formula; symmetry; theory; bulk modulus [GPa]
Ac4MgCu4Bi2O7; P31m; ML-r2SCAN; 86
CuIrAg2; P63/mmc; ML-r2SCAN; 163
SrHf3Cu4SiPd18; I4_1md; ML-r2SCAN; 161
Sr2BiSb; R-3m; ML-r2SCAN+rVV10; 32.4
MnPd2; Fddd; ML-r2SCAN+rVV10; 163
AgBi2GaS5; C222; ML-r2SCAN; 41.5
Rb7Zn2I11; C2; ML-r2SCAN+U+rVV10; 10.7
SNb4V2SiO20; P2; ML-r2SCAN; 79
YAl(AsO4)2; I-4m2; ML-r2SCAN+U; 156
Rb7CaSi8O7N9; P1; ML-r2SCAN+rVV10; 75
Ca2Ag4Zn5; Fmmm; ML-r2SCAN; 67
La2Ir3PtSn4; P-4m2; ML-PBEsol; 135
Zn6Cd2Te7Se; P-1; ML-r2SCAN+rVV10; 49.3
La3AuIn2; P-3m1; ML-r2SCAN; 56
NiGa2Cl8; C2/c; ML-r2SCAN+U+rVV10; 14.0
Ge6ZnAl; Fm-3m; ML-r2SCAN; 69
MoNi4Sn3; I4/mmm; ML-r2SCAN; 154
YCuSb2; P4/nmm; ML-r2SCAN; 74
LaKBiSb; P2_1/m; ML-r2SCAN+rVV10; 31.9
HfMgIn3Re; Pm; ML-r2SCAN; 91
Si3Sn14Ge7; R-3; ML-r2SCAN+rVV10; 50.6
Hf3GeO8; Pmm2; ML-r2SCAN; 218
CaTh3P4; Pm-3m; ML-PBEsol; 101
Li2Y6SiGe3O16F4; P-3; ML-r2SCAN+rVV10; 128
Co3AgGeO7; P6_3/mmc; ML-r2SCAN+U; 173
Sr3Mn4Ge3Pt3N6; P-6m2; ML-r2SCAN; 110
ScBe2; P6/mmm; ML-r2SCAN; 89
Zn12TeRh2O14; C2/m; ML-r2SCAN; 157
ScZn2Co10Ni8; R-3m; ML-r2SCAN; 186
Rb3LuV2O8; P4_2/mmc; ML-r2SCAN; 57
Ca5VP4; P-1; ML-r2SCAN+rVV10; 49.5
Ho2MgCo7B2; R3m; ML-r2SCAN; 147